Estimates for ideal, clean interfaces

Fm-3m HfB12(100) on P4/nmm CaHCl(001) | surrogate r²SCAN+rVV10 (remark: this method failed a lab check: work of separation) | work of separation: 0.6 J/m²
orthorhombic SiS2 (010)/orthorhombic Rb2PtS2 (001) junction | surrogate r²SCAN+rVV10 | work of separation: 0.3 J/m²
hexagonal WC (10-10)/rock-salt HoAs (100) junction | surrogate r²SCAN+rVV10 | work of separation: 2.1 J/m²
tetragonal MnIr (110)/monoclinic Cu2GeSe3 (010) junction | surrogate r²SCAN+rVV10 (remark: this method failed a lab check: work of separation) | work of separation: 2.5 J/m²
TiSi2 (010) [Cmcm]/tetragonal Ta4N5 (100) junction | surrogate r²SCAN+rVV10 | work of separation: 3.4 J/m²
Fd-3m Ge(110) on P63/mmc LaSeF(10-10) | surrogate r²SCAN+rVV10 | work of separation: 0.5 J/m²
rhombohedral Ni3Se2 (11-20)/tetragonal AlGaAs2 (001) [zincblende (100)] junction | surrogate r²SCAN+rVV10 (remark: this method failed a lab check: work of separation) | work of separation: 2 J/m²
Pm-3m CoAl(111) on P4/mmm CuAu(110) | surrogate r²SCAN+rVV10 | work of separation: 3.4 J/m²
Sr(001) on Li3PO4(110) (lithiophosphate structure) | surrogate r²SCAN+rVV10 (remark: this method failed a lab check: a work of adhesion's change between two substrates) | work of separation: 0.5 J/m²
rhombohedral LiPb (10-11)/bcc Nb (100) junction | surrogate r²SCAN+rVV10 | work of separation: 2.1 J/m²
cubic Mo3Ge (111)/trigonal MgBr2 (0001) junction | surrogate r²SCAN+rVV10 (remark: this method failed a lab check: work of separation) | work of separation: 0.5 J/m²
R-3m Sb(0001) on P-6m2 ZrTe(11-20) | surrogate r²SCAN+rVV10 | work of separation: 0.9 J/m²
tetragonal Ta3B2 (100)/tetragonal SnO2 (110) junction | surrogate r²SCAN+rVV10 (remark: this method failed a lab check: work of separation) | work of separation: 3.3 J/m²
tetragonal MnAl (001)/rhombohedral LiCoO2 (0001) junction | surrogate r²SCAN+rVV10 (remark: this method failed a lab check: work of separation) | work of separation: 1.5 J/m²
hexagonal Ti (0001)/cubic K2SiF6 (110) junction | surrogate r²SCAN+rVV10 (remark: this method failed a lab check: work of separation) | work of separation: 0.5 J/m²
Fm-3m Fe3Al(100) on Pmn21 WTe2(001) | surrogate r²SCAN+rVV10 | work of separation: 1.2 J/m²
hexagonal BaAgP (10-10)/tetragonal SnF4 (001) junction | surrogate r²SCAN+rVV10 | work of separation: 0.4 J/m²
fcc Pt (100)/cubic Mo3Ga (100) junction | surrogate r²SCAN+rVV10 | work of separation: 5.7 J/m²
AlB2-type YSi2 (11-20)/fcc Ag (110) junction | surrogate r²SCAN+rVV10 | work of separation: 1.6 J/m²
Fm-3m TaC(100) on I4/mmm Ca4As2O(001) | surrogate r²SCAN+rVV10 (remark: this method failed a lab check: work of separation) | work of separation: 0.9 J/m²
Pnma GeS(100) on P21/c CaTiSiO5(100) | surrogate r²SCAN+rVV10 | work of separation: 0.5 J/m²
Pm-3m PrB6(111) on I41md NbP(101) | surrogate r²SCAN+rVV10 | work of separation: 1.9 J/m²
cubic V3Ge (110)/cubic BAs (110) junction | surrogate r²SCAN+rVV10 (remark: this method failed a lab check: work of separation) | work of separation: 4.2 J/m²
tetragonal Sn (110)/orthorhombic V3B4 (112) junction | surrogate r²SCAN+rVV10 | work of separation: 2.1 J/m²